Learned estimates of DFT results for known or invented materials.

ML-DFT-r2SCAN gives monoclinic Al8Zn2Mn [C2/m] a resistivity times mean free path of 13.7 ×10⁻¹⁶ Ω m².
ML-DFT-r2SCAN gives cubic CrMoZr2 [Fm-3m] a resistivity times mean free path of 12.5 ×10⁻¹⁶ Ω m².